Learned estimates of DFT results (not calculations).

compound & symmetry & method & result \\
\hline
Au6Ag3Ga3F32 & P222 & ML-r2SCAN shifted to the HSE06 gap & static electronic birefringence 0.240 \\
Pd2CoS6 & P-3m1 & ML-r2SCAN+U+rVV10 & largest sphere-integrated spin magnetisation 0.63 μ_B \\
Li3Mg3Ga2Ge & Fm-3m & ML-DFT (r2SCAN) & N(EF) 0.247 per eV per atom \\
Ac2La6O10NF & P2/m & ML-DFT (r2SCAN) & mh* along c 4.0 m0 \\